Machine-learning estimates, not calculations

ferroelectric orthorhombic HfO2, interstitial Cu immediately neighbouring a vacancy left by a missing O atom | ML-estimated HSE06 (remark: shallow levels aren't counted) | ε(-2/-3) above the valence band maximum 5.46 eV
wurtzite AlN, nearest-neighbor pair of substitutional tellurium on the nitrogen sublattice and a calcium atom occupying an aluminum site | ML-estimated HSE06 (remark: shallow levels aren't counted) | 0/-1 level relative to the VBM 5.51 eV
4H-SiC (space group P63mc), vanadium (V, which isn't a vacancy) on Si's site next to interstitial K | ML-predicted HSE06 | E_bind (isolated defects minus complex) for vanadium_Si^{+} + K_i^{+} -> (vanadium_Si–K_i)^{2+} 0.03 eV
InGaZnO4 (space group P2/m), La_Ga-Fe_i complex, an ordered alloy | ML-estimated HSE06 | binding energy (positive if they attract) (between neutral defects) 0.18 eV